Neural-network predictions for known or invented materials (not calculations).

Calculations on Au₇Be₁₆Fe₄Ge₅Nb₆ (space group C2, #5) with ML-DFT-r2SCAN (remark: without LO-TO splitting) yield a highest zone-center phonon frequency of 607 cm-1. With ML-DFT-r2SCAN, we obtain for AlCuGe (space group I4/mcm, #140) (remark: without LO-TO splitting) a highest zone-center phonon frequency of 295 cm-1.